Surrogate-model predictions

estimated r2SCAN+rVV10 predicts that NbIr3(100) [Pm-3m] on top of ZnAl2Se4(100) [I-4] (remark: this method failed a lab check: work of separation) has a work of separation of 2.42 J/m².
estimated r2SCAN+rVV10 predicts that Mo5Ge3(100) [I4/mcm] on top of TiGe2(111) [Fddd] has a work of separation of 2.6 J/m².
estimated r2SCAN+rVV10 gives Ti2C(110) [Fd-3m] on top of SnS(100) [Pnma] (remark: this method failed a lab check: work of separation) a work of separation of 2.55 J/m².
estimated r2SCAN+rVV10 predicts that BaSnO3(100) [Pm-3m] on top of KLuS2(10-14) [R-3m] has a work of separation of 1.99 J/m².
estimated r2SCAN+rVV10 gives NbAs(103) [I4_1md] on top of Sn(110) [I4_1/amd] a work of separation of 1.48 J/m².
estimated r2SCAN+rVV10 gives BaTiF6(10-10) [R-3m] on top of MgSc2S4(100) [Fd-3m] a work of separation of 0.74 J/m².
estimated r2SCAN+rVV10 gives TaAs2(10-1) [C2/m] on top of InGaO3(0001) [P6_3/mmc] (remark: this method failed a lab check: work of separation) a work of separation of 1.25 J/m².
estimated r2SCAN+rVV10 gives TaMoN(001) [P4/nmm] on top of VB(111) [Cmcm] a work of separation of 2.41 J/m².